At the ML-r2SCAN meta-GGA level, SiO2/HfO2 (amorphous, oxide dipole layer with Sc/Ta = 50/50, Sc + Ta dose: 10.9×10¹⁴ atoms/cm²) (remark: a learned potential made the glass; this method failed a lab check; the HfO2 is largely crystalline) shows a threshold shift of -0.09 V.
According to ML-r2SCAN meta-GGA, LuPt2Ru2 (I4/mmm) has a bulk modulus of 213 GPa.
At the ML-r2SCAN+rVV10 level, the (0001) face of GaPb3Te6 (R3, No. 146) shows a surface energy of 0.2 J/m2.
According to ML-r2SCAN+rVV10, the (112) face of KSrMgSeF3 (P4/nmm, No. 129) has a surface energy of 0.7 J/m2.
According to ML-r2SCAN+U, NiFe2SiO6 (P-1, No. 2) has a bulk modulus of 183 GPa.
At the ML-r2SCAN+rVV10 with HSE06 band edges level, the sodium tantalate (001)–nickel(001) interface shows an electron barrier of 0.4 eV.
At the ML-r2SCAN+rVV10 level, the vanadium disilicide (0001)–platinum(111) interface (remark: this method failed a lab check) shows a work of separation of 4.8 J/m².
According to ML-r2SCAN meta-GGA, the (221) surface of YSc2Zr2 (P4/mbm) has a surface energy of 1.4 J/m2.
According to ML-r2SCAN meta-GGA, La8IrAg2 (C2/m, No. 12) has a formation energy of -0.3 eV/atom.
According to ML-r2SCAN meta-GGA, Si-Sc-Ti-La-O glass (cation ratio Si:Sc:Ti:La = 38:24:22:16) (remark: a learned potential made the glass) has an estimated gap with tail states of 3.4 eV.
According to ML-HSE06 hybrid DFT, LaTa3O6 (P63/mcm) has an estimated band gap of 2.1 eV.
According to ML-r2SCAN with HSE06 band edges, the interface between divanadium carbide and silicon(001), with interfacial N (remark: this method failed a lab check) has an electron barrier of 0.5 eV.
According to ML-r2SCAN with HSE06 band edges, a Nb_Hf center in Hf3ZrO8 (I-42m, No. 121) (optimal growth conditions for forming the defect) (remark: further charges may be stable) has a formation energy with Fermi level in mid gap of 0.0 eV.
According to ML-r2SCAN+rVV10, the lead(111)/indium monoselenide monolayer contact has a unrelaxed work of separation of 0.4 J/m².
According to ML-HSE06 hybrid DFT, ThInSi3IN6 (Pna2_1, No. 33) has an electronic permittivity of 5.0.
According to ML-r2SCAN+rVV10, Tl2Sn2HgSCl2F4 (P2_1, No. 4) has an estimated band gap of 2.5 eV.
At the ML-r2SCAN+rVV10 level, Si2S3 glass (remark: a learned potential made the glass) shows a formation energy of -0.5 eV/atom.
According to ML-r2SCAN+rVV10, Ti-Si-La-O glass (cation ratio Ti:Si:La = 68:17:15) (remark: a learned potential made the glass) has a density of 4.1 g/cm³.
According to ML-r2SCAN meta-GGA, the (103) face of HfV2Pd9 (P4/mmm, No. 123) has a surface energy of 1.9 J/m2.
According to ML-r2SCAN+rVV10, Ca2SbN3 (P2_1/c, No. 14) has an estimated band gap of 2.1 eV.
At the ML-HSE06 + spin-orbit coupling level, the Zn0.1875Cd0.8125Se/indium phosphide interface (substrate: GaSb(001)) (remark: this method failed a lab check) shows an electron barrier from the first layer into the second of 0.1 eV.
According to ML-r2SCAN with HSE06 band edges, RhIn on ZnO(10-10) (remark: this method failed a lab check) has an electron barrier of 0.1 eV.
According to ML-HSE06 + spin-orbit coupling, the In0.125Ga0.875Sb/In0.875Al0.125As0.875Sb0.125 interface (substrate: InP(001)) (remark: this method failed a lab check) has a hole barrier from the first layer into the second of 0.7 eV.
At the ML-HSE06 hybrid DFT level, Sn on Ta's site in ScTaO4 (P2/c) (remark: further charges may be stable) shows a transition level above valence band (+1/0) of 0.5 eV.
At the ML-r2SCAN+rVV10 level, C6F6N2OS2 (P2_1, No. 4) shows a hole mass of 7 m_e.
At the ML-r2SCAN meta-GGA level, Mo with Pd in solid solution (650 K) shows a free energy of segregation to grain boundaries of -1.2 eV.
According to ML-r2SCAN+rVV10, TaBi2S (C2/m, No. 12) has an estimated band gap of 0.0 eV.
At the ML-r2SCAN meta-GGA level, ThAu2P2 (I4/mmm) (remark: without LO-TO splitting) shows a highest zone-center phonon frequency of 339 cm-1.
At the ML-r2SCAN+rVV10 level, Ca9Ta3SnF37 (P-1, No. 2) shows a formation energy of -3.9 eV/atom.
At the ML-r2SCAN meta-GGA level, a neutral V_Si center in Bi2SiO4Te (Pbcm, No. 57) (silicon chemical potential at its upper limit) shows a formation energy of 9.2 eV.
At the ML-r2SCAN meta-GGA level, the interface between tantalum digermanide and Ga2AsSb(110) shows an interface energy of 1.1 J/m².
At the ML-HSE06 hybrid DFT level, Pd3SnO6 (Cmmm) shows an estimated band gap of 0.1 eV.